Properties predicted by machine learning for real and hypothetical materials (not calculations)

Within ML-r²SCAN, the Re3Y/amorphous hafnium oxide interface, with 2 interfacial O atoms per nm² (remark: a learned potential made the glass; this method failed a lab check) is found to have a gate electrode EWF of 3.6 eV.
Within ML-r²SCAN, the Re3Mn/amorphous alumina interface (remark: a learned potential made the glass; this method failed a lab check) is found to have a gate electrode EWF of 4.2 eV.